# Estimates from a network trained on simulations for materials that may not exist

| formula | symmetry | system | functional | remark | result |
|---|---|---|---|---|---|
| Al0.625Ga0.375As0.25P0.75/Mg0.5625Zn0.4375S heterojunction grown on GaAs(001) | - | - | ML-HSE06 + spin-orbit coupling | this method failed a lab check | VBO (Al0.625Ga0.375As0.25P0.75 − Zn0.4375Mg0.5625S) 1.6 eV |
| Ba3NF3 | P21/m | - | ML-r²SCAN | - | bulk modulus K 47 GPa |
| Bi(0001)/Bi2O3(−101) interface | - | - | ML-r²SCAN+rVV10 | this method failed a lab check | work of interfacial separation per unit area 0.3 J/m² |
| hexagonal AgCoO2(0001)/cubic GaAs(110) interface | - | - | ML-r²SCAN+rVV10 with HSE06 band edges | - | VBO (AgCoO2 − GaAs) -0.7 eV |
| amorphous SiO2 with a crystalline Sc metal gate | - | - | ML-r²SCAN | a learned potential made the glass; this method failed a lab check | effective metal work function 3.3 eV |
| samarium indium sulfide SmInS3 | P31m | - | ML-r²SCAN | - | isotopically pure average lattice thermal conductivity at room temperature (r2SCAN, BTE) 4 W/m·K |
| CsCl-type SmRh(100)/tetragonal Cu2HgGeS4(110) stack | - | - | ML-r²SCAN+rVV10 | this method failed a lab check | interface separation energy 3.2 J/m² |
| La16Zn3In9Pt8 | R32 | - | ML-r²SCAN | - | unscreened plasma frequency 1.7 eV |
| Hf6TeO14 | P-1 | - | ML-r²SCAN+U+rVV10, with HSE06's ε∞ | - | static dielectric constant ε_0 22 |
| gold zinc antimonide Au2ZnSb2 | C2/m | (310) surface plane | ML-r²SCAN+rVV10 | - | electron work function 4.6 eV |
| Ni(K) alloy at 600 K | - | - | ML-r²SCAN | - | free energy of solute segregation to grain boundaries -2.0 eV |
| non-crystalline Ge0.37As0.24Se0.39 | - | - | ML-r²SCAN+rVV10 | a learned potential made the glass | gravimetric density 4.7 g/cm3 |
| NaLaTh2O6 | Pmn21 | - | ML-r²SCAN | - | r2SCAN-calculated ε_inf 4.1 |
| intermetallic NiGa2Zn13 | I4/mmm | (111) surface plane | ML-RPBE | - | DFT-RPBE OH adsorption energy 0.0 eV |
| PbTi0.25Sn0.75O3/YInO3 heterojunction grown on BaTiO3(001) | - | - | an ML model of a dielectric-dependent hybrid + spin-orbit coupling | this method failed a lab check | VBO (PbSn0.75Ti0.25O3 − YInO3) 0.6 eV |
| strontium scandium indium sulfide Sr3Sc4In2S12 | P43212 | - | ML-r²SCAN | - | high-frequency dielectric constant 6.0 |
| non-crystalline Ga0.5Zr0.34Bi0.16O1.67 | - | - | ML-r²SCAN with HSE06's shift | a learned potential made the glass; this method failed a lab check | predicted Tauc band gap 4.2 eV |
| amorphous C44H38Si11B7 at 2.359 g/cm³ | - | - | ML-r²SCAN+rVV10 | a learned potential made the glass | Young modulus 215 GPa |
| CuPd(110)/RuSi(110) interface | - | - | ML-r²SCAN+rVV10 | this method failed a lab check | work of interfacial separation per unit area 3.7 J/m² |
| Cr(110)/ThO2(110) interface | - | - | ML-r²SCAN+rVV10 with HSE06 band edges | - | electron injection barrier 2.0 eV |
| K3Ho(NbO4)2 | P21/m | (100) surface, from the bulk band edges | ML-r²SCAN | 4f levels left out | VBM depth below vacuum 4.9 eV |
| Sc(0001)/PbF2(111) interface | - | - | ML-r²SCAN+rVV10 with HSE06 band edges | - | electron injection barrier 1.8 eV |
| Y5Sn3–Ga2AsSb(001) interface | - | - | ML-r²SCAN | - | interface energy per unit area -0.9 J/m² |
| aluminum molybdenum oxide Al4Mo2O9 | P-3c1 | - | ML-HSE06 | - | predicted band gap 3.6 eV |
| Ca2MgTeO6 | C2/m | Sb replacing Te (SbTe) | ML-r²SCAN with HSE06 band edges | further charges may be stable | ε(0/-) − E_v 1.2 eV |
| Ba10Zn2Ag2IrPtAu | R3 | - | ML-r²SCAN | - | unscreened plasma frequency 1.6 eV |
| ThTc3Ge3W | Immm | - | ML-r²SCAN | - | predicted band gap 0.0 eV |
| non-crystalline Ge0.3Si0.17Se0.29S0.24 | - | - | ML-r²SCAN+rVV10 | a learned potential made the glass | ΔE_f -0.3 eV atom⁻¹ |
| PbTiO3 (PTO) | P4mm | - | ML-r²SCAN | - | bulk modulus K 76 GPa |
| Pt–Ga2AsSb(001) interface | - | - | ML-r²SCAN | - | interface energy per unit area -1.2 J/m² |
| GaAsO4 (gallium orthoarsenate) | P3121 | H in an interstitial position (H_{i}) | ML-HSE06 | further charges may be stable | ε(0/-) − E_v 4.3 eV |
| BaRu2Sn4 | P-1 | - | ML-r²SCAN | - | predicted band gap 0.0 eV |